Ag(111) on NbO(110) (niobium monoxide structure) | ML-r2SCAN+rVV10 (remark: this method failed a lab check) | interface separation energy: 2.1 J/m²
Ra3Pd2S (Cmmm) | ML-HSE06 | estimated VBM–CBM gap: 0.0 eV